crystal, space group, theory, shear modulus [GPa]
MgSc6Ti3SbPt2, "P4/mmm, No. 123", ML-r²SCAN, 45.0
PtMg2O4, "P4122, No. 91", ML-r²SCAN, 66